Estimates for ideal, clean interfaces

With estimated r2SCAN+rVV10, we obtain for Hf3Te2(001) deposited on cubic GeTe(100) (remark: this method failed a lab check: work of separation) a work of separation of 0.3 J/m².